# Properties predicted by machine learning

At the ML-r²SCAN+rVV10 with HSE06 band edges level, Br substituting for Se ($\mathrm{Br_{Se}}$) in GaSe (C2/m) (in the growth that favours it most) (remark: further charges may be stable) shows a formation energy with the Fermi level at midgap of 0.94 eV.

According to ML-r²SCAN, glassy Nb-In-As (26 at.% In and 8 at.% As, balance Nb) (remark: a learned potential made the glass) has a static relative permittivity of 18.9.